All values below are estimates from a machine-learned model of what the named method would give, not calculations or measurements. Some random noise has been added.

For the impurity-modified work of separation of Ga(010) bonded to Sr-ended SrVO3(001) (cubic perovskite structure) with 3/4 ML of S in between (remark: this method has passed no lab check, and failed one on pairs that react), ML-r2SCAN+rVV10 yields 0.9 J/m2.
For a complex of a single Sc atom replacing In and a single In vacancy at nearest-neighbour separation in zinc-blende InP, ML-HSE06 gives the pair stabilization energy (energy saved by combining two neutral defects into a neutral complex) as about 0.26 eV.
For the W_Ge substitutional defect and Pd substituting for Ge side by side in SiGe, ordered as zinc blende (the real alloy is random) (remark: all defects neutral), the pairwise binding energy expected from ML-HSE06 is about 0.8 eV.
The value we adopt for the ML-HSE06 binding energy (drop in energy from two distant neutral defects to one neutral pair) of the Ga_Si substitutional defect and the N interstitial in adjacent positions in the hafnon, HfSiO4 lattice is 1.71 eV.
For N on the O sublattice and the V_Hf defect on neighbouring sites in HfZrO4 (remark: all defects neutral), the ML-HSE06 defect-defect binding energy is 2.43 eV.
Evaluating the interface segregation energy (referenced to the dopant inside the semiconductor, negative if the best interface site attracts it) for one Si atom in place of a host Ge atom at the BaSi (relaxed from COD 2311051)/Ge(111) interface (remark: an idealized interface) with ML-r2SCAN gives 0.05 eV.
When substitutional N at the boundary between Si(001) and a film of RhGa (remark: an idealized interface) is treated with ML-r2SCAN, the segregation energy (dopant energy at the best interface site minus that inside the semiconductor) is -3.1 eV.
ML-HSE06 | Hf substituting for Ge and the Cl_i defect on neighbouring sites in germanium | association energy (energy released on pairing, with all species neutral) | 1.5 eV
For a single Ba atom replacing Si with Li on the Ge sublattice as its nearest neighbour in SiGe (remark: all defects neutral), the pairwise binding energy at the ML-HSE06 level of theory is about 3.25 eV.
The interfacial work of separation (both surfaces relaxed, impurity retained by the one that binds it more strongly) obtained with ML-r2SCAN+rVV10 for the CoAl(110)/TiSi2(001) (C54 structure) interface after the addition of a sheet density of 7.7e14 P atoms per cm² (remark: this method has passed no lab check, and failed one on pairs that react) is 2.1 J/m2.
